ML-HSE predicts that monoclinic MnB2O4 (space group C2/c) has an energy of formation of -2.39 eV/atom.
ML-r²SCAN predicts that tetragonal Zn2PtIr (space group P4/mmm) has a shear modulus of 86 GPa.
ML-r²SCAN+rVV10 predicts that the AuS2Cl bilayer (remark: this method failed a lab check) has a work of separation of 0.265 J/m².
ML-r²SCAN predicts that orthorhombic IrRhCrMo(010) (space group Pmmm) has a work function of 4.50 eV.
ML-HSE gives orthorhombic WAlO4 (space group Immm) an electronic permittivity of 5.01.
ML-r²SCANh predicts that Sc2Ti3N4 (space group Cmmm) has a predicted band gap of 0.00 eV.
ML-r²SCAN+rVV10 with HSE06 band edges gives a Sc (0001)/ThO2 (110) stack an electron barrier of 1.47 eV.
ML-r²SCAN+rVV10 gives non-crystalline Se78Ge17S5 (remark: a learned potential made the glass) a formation energy of -0.06 eV/atom.